Surrogate-model predictions

ML-estimated r²SCAN+rVV10 predicts that Y(0001) on top of RuO2(110) (remark: this method has passed no lab check, and failed one on pairs that react) has a W_sep of 5.65 J m-2.